Output of a DFT surrogate for possibly hypothetical materials (not first-principles results).

| compound | space group | case | functional | remark | result |
|---|---|---|---|---|---|
| melt-quenched amorphous Al-Ge-Sr-O (cation ratio Al:Ge:Sr = 74:15:11) | - | - | ML-r²SCAN+rVV10 | a learned potential made the glass | density 3.6 g/cm³ |
| V7As8Au7S31 | P1 | Cl-on-S substitution (Cl_S) | ML-HSE | further charges may be stable | transition level ε(+1/0) measured from the VBM 0.7 eV |